Cs2InGaO4 (Cc) by ML-HSE06 -> estimated VBM–CBM gap 3.91 eV
Ba3Sc3Ag9Te10Se2 (P3m1) by ML-HSE06 -> estimated VBM–CBM gap 1.30 eV